Estimated by a model fitted to DFT

Interstitial In diffusion in LaAlO3 (space group R-3c) (rhombohedral, charge +3) was studied in ML-r2SCAN, where its migration barrier equals 1.28 eV.